However they are worded, all statements below give machine-learned estimates of the named method's results, not calculations or measurements. Some random noise has been added.

Density functional theory with estimated r2SCAN meta-GGA puts the energy of segregation (dopant at the optimal interface site minus dopant in the semiconductor) for one nitrogen atom in place of a host Ge atom where IrGe (MnP type) meets Ge(110) (remark: an idealized interface) at -0.72 eV.
Modelling a single phosphorus atom replacing Si at the boundary between Si(111) and a film of NbPt2 (relaxed from COD 1523673) (remark: an idealized interface) with estimated r2SCAN meta-GGA, one finds that the segregation energy (energy change on moving the dopant from inside the semiconductor to its most stable interface site) is -1.14 eV.
Note that the estimated r2SCAN meta-GGA best-site segregation energy (interface minus semiconductor interior) for substitutional indium on the Si site at the boundary between SiGe(110) and a film of Cd (remark: an idealized interface) is -1.1 eV.
The short answer is that the estimated r2SCAN meta-GGA segregation energy per atom (most stable interface position minus a position inside the semiconductor) for the molybdenum interstitial at the interface between YGe (CrB type) and Si(110) (remark: an idealized interface) is -2.7 eV.
